# Predictions of a model fitted to DFT for materials that may not exist (not calculations)

Calculations on Hf4ZnGeC2 [P4/mmm] with ML-r²SCAN yield a predicted band gap of 0.0 eV.
Calculations on Ba substituting for Au (Ba_{Au}) in SrY2GeAu2S6 [P-1] with ML-HSE06 (remark: further charges may be stable) yield a (+/0) charge transition level above the VBM of 1.8 eV.
With ML-r2SCAN with hybrid band edges, we obtain for amorphous Dy2Zn2O5 on AlGaAs2 (remark: a learned potential made the glass; this method failed a lab check; 4f levels left out) a ΔE_c (Dy2Zn2O5 minus AlGaAs2) of 0.0 eV.
With ML-r2SCAN with HSE06's shift, we obtain for amorphous Y44Ta34Zr19Si3 oxide (remark: a learned potential made the glass; this method failed a lab check) a predicted Tauc gap of 5.0 eV.
With ML-r²SCAN, we obtain for Ta2O3Br3 [R3] a predicted band gap of 0.6 eV.
With ML-r2SCAN+rVV10, we obtain for a (0001) slab of gallium scandium sulfide (GaScS3) [P-3m1] an E_vac − E_VBM of 6.8 eV.
With ML-r²SCAN, we obtain for intermetallic ScGa4NiPd11 [Pnma] a shear modulus μ of 54 GPa.
Calculations on Mg3Cu2Al [Fd-3m] with ML-r²SCAN yield an incompressibility of 75 GPa.
With an ML model of a dielectric-dependent hybrid + SOC, we obtain for the PbSnO3/KTa0.75Nb0.25O3 heterojunction grown on PrScO3(001) (remark: this method failed a lab check) a barrier height for electrons going from PbSnO3 to KTa0.75Nb0.25O3 of -0.2 eV.
Calculations on a (10-11) slab of calcium arsenide (Ca5As3) [P63/mcm] with ML-r2SCAN+rVV10 yield a work function Φ of 2.9 eV.
With ML-r2SCAN with HSE06 band edges, we obtain for a NbNi3/Ge(111) Schottky contact (remark: this method failed a lab check) an n-type barrier height of 0.6 eV.
With ML-r²SCAN, we obtain for LiLa4H3Br8 [Pm] an incompressibility of 24 GPa.
Calculations on ordered In0.5Al0.5Te (101) [I4/mcm] with ML-r2SCAN+rVV10 yield an E_vac − E_VBM of 4.9 eV.
With ML-r²SCAN, we obtain for a (10-10) slab of rubidium molybdenum carbide (RbMoC8) [P63/mmc] a work function Φ of 3.0 eV.
With ML-r²SCAN, we obtain for calcium copper silicide (Ca3Cu4Si4) [Immm] an intrinsic resistivity at 300 K of 19 μΩ-cm.
Calculations on cubic RuAl(100)/orthorhombic perovskite KNbO3(010) with ML-r2SCAN+rVV10 with HSE06 band edges (remark: this method failed a lab check) yield an n-type barrier height of 0.0 eV.
With ML-r2SCAN+rVV10, we obtain for Hg3As4O12Cl2 (001) [P-1] a surface formation energy of 0.2 J/m^2.
With an ML model of a dielectric-dependent hybrid + SOC, we obtain for the KNbO3/PbHfO3 heterojunction grown on Ba0.5Ca0.5TiO3(001) (remark: this method failed a lab check) a barrier height for holes going from KNbO3 to PbHfO3 of -0.9 eV.
With ML-r2SCAN+rVV10 with HSE06 band edges, we obtain for the interface between In(101) and LiCl(001) (rock salt structure) an n-type barrier height of 3.6 eV.
Calculations on Sr2YGaCr2O7 [Ima2] with ML-r2SCAN+U and HSE06 yield a static relative permittivity of 14.
Calculations on intermetallic TaInPt4 [I-4m2] with ML-r²SCAN yield a shear modulus μ of 82 GPa.
With ML-r2SCAN+rVV10, we obtain for rubidium manganese telluride (Rb6MnTe4) [P63mc] an effective hole mass of 8 m₀.
Calculations on potassium lead protactinium telluride (K3Pb2PaTe6) [C2/m] (at a temperature of 300 K) with ML-r²SCAN yield a phonon thermal conductivity of the isotopically pure crystal of 0.9 W/m·K.
With ML-r²SCAN, we obtain for calcium platinum aluminum germanide (CaPtAlGe2) [P3m1] a shear modulus μ of 36 GPa.